Surrogate-model predictions

According to surrogate r²SCAN+rVV10, cubic ScB<sub>12</sub>(100) covered by rock-salt NdS(100) has a work of separation W<sub>sep</sub> of 1.9 J/m^2.
According to surrogate r²SCAN+rVV10, Fd-3m Bi2Ru2O7(111) on Im-3m Fe(111) has a work of separation W<sub>sep</sub> of 2.8 J/m^2.
According to surrogate r²SCAN+rVV10, cubic Rb<sub>2</sub>O(100) covered by monoclinic Nb<sub>2</sub>Se<sub>3</sub>(10-1) (remark: this method failed a lab check: work of separation) has a work of separation W<sub>sep</sub> of 0.5 J/m^2.
At the surrogate r²SCAN+rVV10 level, D022 NbGa<sub>3</sub>(112) covered by fcc Ag(100) shows a work of separation W<sub>sep</sub> of 2.1 J/m^2.
At the surrogate r²SCAN+rVV10 level, Im-3m W(110) on I4/mcm Zr2Si(101) shows a work of separation W<sub>sep</sub> of 4.6 J/m^2.
According to surrogate r²SCAN+rVV10, C49 ZrSi<sub>2</sub>(010) covered by hexagonal Ru(10-10) has a work of separation W<sub>sep</sub> of 5.2 J/m^2.
According to surrogate r²SCAN+rVV10, cubic K<sub>2</sub>SnCl<sub>6</sub>(110) covered by cubic ZnSe(110) has a work of separation W<sub>sep</sub> of 0.2 J/m^2.
At the surrogate r²SCAN+rVV10 level, tetragonal ZrSiS(001) covered by monoclinic MoO<sub>2</sub>(100) shows a work of separation W<sub>sep</sub> of 0.6 J/m^2.
According to surrogate r²SCAN+rVV10, tetragonal Mn<sub>2</sub>Au(001) covered by monoclinic Hf<sub>2</sub>Te(001) has a work of separation W<sub>sep</sub> of 1.9 J/m^2.
According to surrogate r²SCAN+rVV10, hexagonal YCu<sub>5</sub>(10-10) covered by hexagonal Hf(0001) has a work of separation W<sub>sep</sub> of 3.5 J/m^2.
At the surrogate r²SCAN+rVV10 level, Pnma PdGe(011) on Pnma Ni2Ge(100) shows a work of separation W<sub>sep</sub> of 2.2 J/m^2.
At the surrogate r²SCAN+rVV10 level, orthorhombic NiSi(001) covered by orthorhombic Nb<sub>2</sub>B<sub>3</sub>(111) shows a work of separation W<sub>sep</sub> of 3.3 J/m^2.
According to surrogate r²SCAN+rVV10, Pm-3m NiAl(111) on R3m InSe(0001) (remark: this method failed a lab check: work of separation) has a work of separation W<sub>sep</sub> of 1.3 J/m^2.
At the surrogate r²SCAN+rVV10 level, orthorhombic NiSi(111) covered by tetragonal CoGa<sub>3</sub>(100) shows a work of separation W<sub>sep</sub> of 2.8 J/m^2.
According to surrogate r²SCAN+rVV10, rhombohedral CaGa<sub>2</sub>As<sub>2</sub>(10-14) covered by orthorhombic BaBr<sub>2</sub>(001) has a work of separation W<sub>sep</sub> of 0.5 J/m^2.
According to surrogate r²SCAN+rVV10, the interface between Tl(0001) and CeO<sub>2</sub>(111) (remark: this method failed a lab check: a work of adhesion's change between two substrates) has a work of separation W<sub>sep</sub> of 0.7 J/m^2.
According to surrogate r²SCAN+rVV10, columbite CaNb<sub>2</sub>O<sub>6</sub>(100) covered by tetragonal InGaP<sub>2</sub>(112) [zincblende (110)] has a work of separation W<sub>sep</sub> of 0.6 J/m^2.
At the surrogate r²SCAN+rVV10 level, Fm-3m Pd(100) on P4/mmm PdHg(111) shows a work of separation W<sub>sep</sub> of 2.9 J/m^2.
At the surrogate r²SCAN+rVV10 level, tetragonal Ni<sub>2</sub>B(101) covered by cubic NiAl(110) shows a work of separation W<sub>sep</sub> of 3.9 J/m^2.
At the surrogate r²SCAN+rVV10 level, cubic YH<sub>2</sub>(110) covered by trigonal Ti<sub>6</sub>O(10-10) shows a work of separation W<sub>sep</sub> of 2.7 J/m^2.
At the surrogate r²SCAN+rVV10 level, tetragonal HfO<sub>2</sub>(100) covered by tetragonal AlInAs<sub>2</sub>(100) [zincblende (110)] shows a work of separation W<sub>sep</sub> of 1.1 J/m^2.
According to surrogate r²SCAN+rVV10, B2 TiRe(100) covered by orthorhombic SrNbO<sub>3</sub>(101) has a work of separation W<sub>sep</sub> of 3.2 J/m^2.
At the surrogate r²SCAN+rVV10 level, tetragonal Sr<sub>4</sub>P<sub>2</sub>O(001) covered by MoSi2-type TaNi<sub>2</sub>(001) (remark: this method failed a lab check: work of separation) shows a work of separation W<sub>sep</sub> of 1.7 J/m^2.
According to surrogate r²SCAN+rVV10, rhombohedral ScBO<sub>3</sub>(10-11) covered by trigonal AlPO<sub>4</sub>(10-10) has a work of separation W<sub>sep</sub> of 1.7 J/m^2.
According to surrogate r²SCAN+rVV10, rhombohedral RbNdS<sub>2</sub>(10-14) covered by fcc Pt(111) (remark: this method failed a lab check: work of separation) has a work of separation W<sub>sep</sub> of 1.3 J/m^2.
At the surrogate r²SCAN+rVV10 level, cubic Nb<sub>3</sub>Sn(111) covered by bcc Mo(100) shows a work of separation W<sub>sep</sub> of 4.7 J/m^2.
According to surrogate r²SCAN+rVV10, monoclinic ScNbO<sub>4</sub>(010) covered by hexagonal Cd(0001) (remark: this method failed a lab check: work of separation) has a work of separation W<sub>sep</sub> of 0.5 J/m^2.
According to surrogate r²SCAN+rVV10, tetragonal InGaSb<sub>2</sub>(001) [zincblende (100)] covered by cubic TaIr<sub>3</sub>(100) (remark: this method failed a lab check: work of separation) has a work of separation W<sub>sep</sub> of 3.3 J/m^2.
According to surrogate r²SCAN+rVV10, orthorhombic Ba<sub>2</sub>ZnBi<sub>2</sub>(010) covered by tetragonal ZrSiS(001) (remark: this method failed a lab check: work of separation) has a work of separation W<sub>sep</sub> of 0.7 J/m^2.
At the surrogate r²SCAN+rVV10 level, monoclinic Ir<sub>4</sub>Si<sub>5</sub>(001) covered by tetragonal Ta<sub>2</sub>Se(001) shows a work of separation W<sub>sep</sub> of 0.8 J/m^2.
According to surrogate r²SCAN+rVV10, rhombohedral MoS<sub>2</sub>(0001) covered by CsCl-type YbPd(111) (remark: this method failed a lab check: work of separation) has a work of separation W<sub>sep</sub> of 1.3 J/m^2.
According to surrogate r²SCAN+rVV10, the interface between K(110) and Mg-terminated KMgF<sub>3</sub>(001) (remark: this method failed a lab check: a work of adhesion's change between two substrates) has a work of separation W<sub>sep</sub> of 0.3 J/m^2.